Machine-learning estimates, not calculations

| compound | method | W_sep [J/m²] |
|---|---|---|
| magnesium stannide (111)/strontium nitride iodide (0001) stack | ML-predicted r2SCAN+rVV10 | 0.3 |